Output of a DFT surrogate for possibly hypothetical materials:

amorphous Si56Al44 oxynitride with 33% N by ML-r2SCAN meta-GGA (remark: a learned potential made the glass) => formation energy -2.3 eV/atom
Sr2TeSe5 in Cmm2, orthorhombic by ML-r2SCAN meta-GGA (remark: without LO-TO splitting) => highest zone-center phonon frequency 230 cm-1
Ta2Se contact to ML molybdenum ditelluride by ML-r²SCAN+rVV10 => unrelaxed work of separation 0.3 J/m²
glassy Si–Sr–O–N (27.6 at.% Si, 13 at.% Sr, 42.2 at.% O and 17.2 at.% N) by an ML model of a learned potential => density 3.3 g/cm³
AlNaH3BP2O10 in C2/c, monoclinic by ML-r2SCAN meta-GGA => formation energy -2.3 eV/atom
a-ZrO2 covered by Cu3Lu by ML-r2SCAN meta-GGA (remark: a learned potential made the glass) => unrelaxed work of separation 2.9 J/m²
BaSi2 in P6/mmm by ML-r2SCAN meta-GGA (remark: without LO-TO splitting) => highest zone-center phonon frequency 384 cm-1
Hg3NpO4(OH)2·3H2O in C2/c, monoclinic by ML-r2SCAN meta-GGA => static dielectric constant 9